Machine-learning estimates, not calculations

Q: What does ML-r2SCAN+rVV10 give for Ta(110) on a Pt3Si(11-1) substrate?
A: The ideal work of separation is 5.2 J m-2.

Q: What does ML-r2SCAN+rVV10 give for MgCu2(100) on a BaCl2(100) substrate (remark: this method failed a lab check: work of separation)?
A: The ideal work of separation is 0.6 J m-2.

Task: estimate the ML-r2SCAN+rVV10 result for P6/mmm YB2(10-11) on Immm Na2PtO2(010) (remark: this method failed a lab check: work of separation).
Answer: ideal work of separation 1.4 J m-2

Task: estimate the ML-r2SCAN+rVV10 result for Rb2PtCl6(110) on a CrSBr(001) substrate.
Answer: ideal work of separation 0.2 J m-2